Task: estimate the ML-DD-RSH-CAM result for a S self-interstitial in Ag$_{3}$Cu$_{3}$P$_{2}$S$_{8}$ [P1] (remark: further charges may be stable).
Answer: (0/−) acceptor level above the valence band 2.0 eV

Task: estimate the ML-r2SCAN result for Pd$_{3}$CuAu$_{12}$ [P4/mmm].
Answer: estimated E$_{g}$ 0.0 eV

Task: estimate the ML-r2SCAN with HSE06 band edges result for SrVO3 on c-BN(110) (remark: this method failed a lab check).
Answer: Schottky barrier to the conduction band 3.6 eV

Q: What does ML-r2SCAN+rVV10 give for CdBiF3 [R3]?
A: The estimated E$_{g}$ is 2.2 eV.